Surrogate-model predictions

## Mo$_{2}$N (001) with a Hf (0001) overlayer
ML-predicted r²SCAN+rVV10 results
remark: this method has passed no lab check, and failed one on pairs that react
interface separation energy: 4.4 J/m2

## BaF$_{2}$ (111) with a La (111) overlayer
ML-predicted r²SCAN+rVV10 results
remark: this method failed a lab check: a work of adhesion's change between two substrates
interface separation energy: 0.7 J/m2

## rhombohedral CuInO$_{2}$ (01$\bar{1}$2) grown on cubic K$_{2}$PdCl$_{6}$ (111)
ML-predicted r²SCAN+rVV10 results
work of separation per unit area: 0.8 J/m2

## bcc Nb (111) grown on rhombohedral NiCl$_{2}$ (0001)
ML-predicted r²SCAN+rVV10 results
remark: this method failed a lab check: work of separation
work of separation per unit area: 0.7 J/m2

## trigonal Sc$_{2}$C (0001) grown on tetragonal NbP (103)
ML-predicted r²SCAN+rVV10 results
work of separation per unit area: 3.5 J/m2

## fcc Pb (100) grown on orthorhombic ZrPtGe (001)
ML-predicted r²SCAN+rVV10 results
work of separation per unit area: 1.9 J/m2

## tetragonal LaOF (101) grown on rhombohedral KTbS$_{2}$ (0001)
ML-predicted r²SCAN+rVV10 results
work of separation per unit area: 0.3 J/m2

## R-3m HgIn(10-14) on Pm-3m LaPd3(100)
ML-predicted r²SCAN+rVV10 results
work of separation per unit area: 2.8 J/m2

## bcc Na (100) grown on hexagonal Co (10$\bar{1}$0)
ML-predicted r²SCAN+rVV10 results
work of separation per unit area: 1.6 J/m2

## bct Pa (110) grown on orthorhombic MgGeN$_{2}$ (010)
ML-predicted r²SCAN+rVV10 results
remark: this method failed a lab check: work of separation
work of separation per unit area: 3.4 J/m2

## rhombohedral Ti$_{2}$O$_{3}$ (01$\bar{1}$2) grown on cubic ZrO$_{2}$ (110)
ML-predicted r²SCAN+rVV10 results
remark: this method failed a lab check: work of separation
work of separation per unit area: 2.2 J/m2

## hexagonal Ho (10$\bar{1}$0) grown on tetragonal CuAu (101)
ML-predicted r²SCAN+rVV10 results
work of separation per unit area: 3.2 J/m2

## hexagonal Hf$_{5}$Si$_{3}$ (0001) grown on cubic ZnSe (111)A
ML-predicted r²SCAN+rVV10 results
remark: this method failed a lab check: work of separation
work of separation per unit area: 2.5 J/m2

## tetragonal Pt$_{3}$Ge (101) grown on stannite Ag$_{2}$ZnSnS$_{4}$ (103)
ML-predicted r²SCAN+rVV10 results
remark: this method failed a lab check: work of separation
work of separation per unit area: 1.6 J/m2

## Pm-3m FeCo(110) on Fm-3m TiC(100)
ML-predicted r²SCAN+rVV10 results
work of separation per unit area: 3.4 J/m2

## face-centered cubic Ag (100) grown on tetragonal HfO$_{2}$ (100)
ML-predicted r²SCAN+rVV10 results
remark: this method failed a lab check: work of separation
work of separation per unit area: 0.9 J/m2